In place of calculations or measurements, all entries below give a machine-learned model's estimate of what the named method would yield. Some random noise has been added.

The estimated HSE06 prediction for the defect-defect binding energy of the Al_Ge substitutional defect next to In occupying one Ge site in Ge (Fd-3m) (remark: all defects neutral) is 0.13 eV.
For a system consisting of the 1NN complex of the Au_i defect with a single B interstitial in SiGe (F-43m), the estimated HSE06 association energy (energy released on pairing, with all species neutral) is 1.6 eV.
For the total binding energy for the vacancy-dopant cluster Sn2ZnV in germanium (remark: all defects neutral), the estimated HSE06 value is 1.9 eV.
The pairwise binding energy obtained with estimated HSE06 for a complex of a substitutional Bi atom and substitutional Ni on the Ge site at nearest-neighbour separation in Ge (remark: all defects neutral) is 1.5 eV.
If estimated HSE06 is used for a monovacancy with one Be and three Ga substituted in its first shell in Si (Fd-3m) (remark: all defects neutral), the resulting total cluster binding energy is 5.30 eV.
